A fitted model's guesses (not simulated directly)

When a F atom occupying a S lattice site (FS) in rhombohedral stannic sulfide (SnS2) in R-3m, rhombohedral is calculated with ML-hybrid DFT (HSE06) (remark: further charges may be stable), the transition level above valence band (+1/0) is 2.03 eV. When a Se monovacancy (v_Se) in monoclinic LaVSe4 in P2_1/c, monoclinic is calculated with ML-r2SCAN with HSE06 band edges (remark: further charges may be stable), the transition level above valence band (+1/0) is 1.08 eV. When an O monovacancy (VO) in monoclinic RaCoMo4P2HO18 in C2/m, monoclinic is calculated with ML-hybrid DFT (HSE06) (remark: further charges may be stable), the transition level above valence band (+1/0) is 1.63 eV. When a Nb atom occupying a Zr lattice site (NbZr) in tetragonal Zr3TiO8 in I-42m, tetragonal is calculated with ML-r2SCAN with HSE06 band edges (remark: further charges may be stable), the transition level above valence band (+1/0) is 3.91 eV. We ran ML-hybrid DFT (HSE06) on Cd on the Rb site (CdRb) in orthorhombic rubidium cadmium tribromide (RbCdBr3) in Pnma, orthorhombic (remark: further charges may be stable) and found that its transition level above valence band (+1/0) is 3.04 eV. When a F atom occupying an O lattice site (FO) in monoclinic lanthanum orthoborate (LaBO3) in P2_1/m, monoclinic is calculated with ML-hybrid DFT (HSE06) (remark: further charges may be stable), the transition level above valence band (+1/0) is 4.79 eV. When a N atom occupying a S lattice site (N_S) in orthorhombic KBaVS4 in Pnma, orthorhombic is calculated with ML-DD-RSH-CAM (remark: further charges may be stable), the transition level above valence band (+1/0) is 0.98 eV. We ran ML-r2SCAN+rVV10 with HSE06 band edges on S on the Ge site (SGe) in orthorhombic Be2GeS4 in Pmn2_1, orthorhombic (remark: further charges may be stable) and found that its transition level above valence band (+1/0) is 1.01 eV.